# Estimates from a network trained on simulations for possibly hypothetical materials (not simulated directly)

glassy Se-Si (22 at.% Si, balance Se) | ML-HSE (remark: a learned potential made the glass) | predicted bandgap without tail states: 2.64 eV